Machine-learning estimates, not calculations

ML-estimated r²SCAN+rVV10 predicts that Al(111) grown on Rb2TeCl6(111) (remark: this method failed a lab check: work of separation) has a work of separation of 0.73 J/m^2. ML-estimated r²SCAN+rVV10 gives TmTl(110) grown on ScNi2(100) a work of separation of 2.77 J/m^2.